{"compound": "tetragonal Rb₃Li₄Ag₂Sb₂P", "space_group": "I4/mmm", "method": "ML-r2SCAN+rVV10", "conduction-band effective mass [m₀]": 0.34}